Approximate values: calculated results with some random noise added.

As for a film of P6_3/mmc NiAs(10-10) on R-3m Sr2NBr(10-14) (remark: this method failed a lab check: a barrier's change between two metals on one substrate), the hole injection barrier with approximate r²SCAN+rVV10 with HSE06 band edges comes out at 0.7 eV.
The approximate r²SCAN result for the work of separation with slabs frozen at the interface geometry of crystalline Ni3Al in contact with a-Al2O3, with 4.5 interfacial O atoms per nm² (remark: a learned potential made the glass) is 2.2 J/m².
At the approximate HSE06 with spin–orbit coupling level, the CBM of Cd0.25Zn0.75O relative to ZnO for ZnO/Cd0.25Zn0.75O on ZnO(0001) is -0.4 eV.
For Cmcm La3TaO7(001) on Pnma YAlO3(001), the approximate r²SCAN+rVV10 with HSE06 band edges VBM of La3TaO7 relative to YAlO3 is about 0.99 eV.
Here the pair binding energy (energy released on pairing) for neutral pair from neutral constituents for F(i)–F(C) in 4H-SiC is given by approximate HSE06 as 4.60 eV.
Entry for B interstitial migration in orthorhombic NiSi: approximate r²SCAN migration energy barrier along the [1 0 0] direction = 1.4 eV.
Property: migration barrier ΔEm in all three dimensions (upper limit); system: the N–vacancy pair moving on the O sublattice in wurtzite BeO (charge state +1); approximate r²SCAN value: 3.04 eV.
